Surrogate-model predictions

In(101) (I4/mmm)/LaMg(110) (Pm-3m) stack by ML-r2SCAN+rVV10 → work of separation 1.76 J m-2
Pmn21 Ag3AsS4(010) on P21/m PbTi3O7(001) by ML-r2SCAN+rVV10 → work of separation 0.61 J m-2
Ge(100) (Fd-3m)/BiOI(001) (P4/nmm) stack by ML-r2SCAN+rVV10 → work of separation 0.34 J m-2
LaB6(111) (Pm-3m)/Ti(10-11) (P6_3/mmc) stack by ML-r2SCAN+rVV10 → work of separation 3.66 J m-2